Estimates only: a machine-learned model predicted what each named method would give, and no value below is a calculation or measurement. Some random noise has been added.

The ML-r2SCAN+rVV10 functional places the impurity-modified work of separation for the interface between Sr(111) and N-ended ε-Fe2N-type Ta2N(-12-11) containing 13.7 C atoms per square nanometre (remark: this method has passed no lab check, and failed one on pairs that react) at 1.67 J/m².
Using ML-r2SCAN+rVV10, we find that the relaxed adhesion energy (work per area to split the interface, minimized over which surface keeps the impurity) for the W(110)/Co-ended FeSi-type CoSi(111) junction incorporating 6.0 O atoms per square nanometre (remark: this method has passed no lab check, and failed one on pairs that react) is 2.3 J/m².
This section concerns the TiN(001)/Si2N2O(110) (sinoite structure) stack with 1/3 ML of F between the layers (remark: not checked against measurements), whose work of separation in ML-r2SCAN is about 0.8 J/m2.
The value we adopt for the ML-r2SCAN+rVV10 relaxed film-substrate work of separation of the W(110)-on-B-type pentoxide-type Nb2O5(111) interface carrying 12.9 Zr atoms per square nanometre (remark: this method failed a lab check: a work of adhesion's change between two substrates) is about 2.57 J/m².
The short answer is that the ML-r2SCAN+rVV10 relaxed film-substrate work of separation for Be(0001)/Mo-ended MoB2(0001) (rhombohedral MoB2 structure) with H impurities at 1.1e15 cm⁻² between film and substrate (remark: this method has passed no lab check, and failed one on pairs that react) is 2.3 J/m2.
In ML-r2SCAN, the work of separation associated with an overlayer of Cu(111) on B-ended ReB2(0001) (rhenium diboride structure) with 0.44 ML of Ti at the buried interface (remark: not checked against measurements) is about 2.8 J/m2.
In ML-r2SCAN, the work of separation (relaxed separated slabs minus the joined interface, per unit area, with the impurity on its preferred side) associated with Cd(0001) on β-YF3-type YF3(010) with an amount of H equivalent to 0.55 ML where the two meet (remark: not checked against measurements) is about 0.1 J/m².
Within ML-r2SCAN, the relaxed work of separation (cost per unit area of detaching the film, with the impurity on the more favourable face) for the Al(001)/ReB2(10-10) (rhenium diboride structure) stack with 1 ML of B between the layers (remark: not checked against measurements) comes to 2.51 J/m².
ML-r2SCAN+rVV10 | Sb(0001) on W2C(111) (ζ-Fe2N structure) with S at 1.20 monolayer coverage between them (remark: this method has passed no lab check, and failed one on pairs that react) | relaxed interfacial work of separation | 0.51 J/m²
Note on the Sn(100)/antifluorite-type Li2O(111) junction incorporating 3.4e14 B atoms per square centimetre (remark: this method failed a lab check: a work of adhesion's change between two substrates): work of separation (relaxed, with the impurity staying on whichever surface gives the lower energy) with ML-r2SCAN+rVV10 is about 0.8 J/m2.
Property: work of separation (relaxed, with the impurity staying on whichever surface gives the lower energy); system: a film of Ir(001) on TiN(001) (rock salt structure) with H at 3.7 atoms per nm² at the interface (remark: this method has passed no lab check, and failed one on pairs that react); ML-r2SCAN+rVV10 value: 2.8 J/m2.
Density functional theory with ML-r2SCAN puts the work of adhesion (energy per area to part the interface into relaxed surfaces, leaving the impurity where the energy is lower) for Ru(0001) bonded to rock salt-type SrO(110) with C impurities at 6.2e14 cm⁻² in between (remark: not checked against measurements) at 1.9 J/m².
The predicted interfacial work of separation (both surfaces relaxed, impurity retained by the one that binds it more strongly) for the Pb(111)/berlinite-type AlPO4(10-12) interface after the addition of O impurities at 1.1e15 cm⁻² (remark: this method failed a lab check: a work of adhesion's change between two substrates), using ML-r2SCAN+rVV10, is 0.3 J/m2.
The short answer is that the ML-r2SCAN+rVV10 work of separation (relaxed separated slabs minus the joined interface, per unit area, with the impurity on its preferred side) for an interface holding a sheet density of 6.3e14 F atoms per cm² between In(101) and rock salt-type ZrC(001) (remark: this method has passed no lab check, and failed one on pairs that react) is about 1.60 J/m2.
The relaxed separation energy per unit area obtained with ML-r2SCAN for CuZn(110) bonded to CoSi2(111) (fluorite structure) with 3.1e14 atoms/cm² of Cr in between (remark: not checked against measurements) is about 2.2 J/m².
Based on ML-r2SCAN, the work of adhesion (energy per area to part the interface into relaxed surfaces, leaving the impurity where the energy is lower) for the Ni(001)/Mg-ended cubic perovskite-type KMgF3(001) junction incorporating Al at 1/3 monolayer coverage (remark: not checked against measurements) is estimated at 0.6 J/m².
In the case of the Cu(111)/SrO-ended SrTiO3(001) (cubic perovskite structure) junction incorporating 0.53 ML of C (remark: this method failed a lab check: a work of adhesion's change between two substrates), the work of separation (relaxed separated slabs minus the joined interface, per unit area, with the impurity on its preferred side) from ML-r2SCAN+rVV10 is 0.81 J/m2.
